Calculated results with some random noise added

Crystal, Space group, System, Theory, Remark, Result
monoclinic hafnium dioxide, -, Ti_Hf-Nᵢ pair, approximate HSE06, Ti_Hf–N_i can rearrange into a lower defect, charge-state transition level (−/+) referenced to the VBM 2.65 eV
HfZrO₄ (hafnium zirconate), Pc, "V_O-V_O pair, an ordered alloy", approximate HSE06, -, charge-state transition level (+/2+) referenced to the VBM 3.66 eV
wurtzite gallium(III) nitride, P6₃mc, F_N-S_N pair, approximate HSE06, -, charge-state transition level (+/3+) referenced to the VBM 2.09 eV
α-Al2O3, R-3c, Zr on Al's site next to Zr on Al's site, approximate HSE06, -, charge-state transition level (2−/−) referenced to the VBM 7.57 eV
beta-gallia, -, Li_Ga-N_O pair, approximate HSE06, -, charge-state transition level (0/+) referenced to the VBM 2.76 eV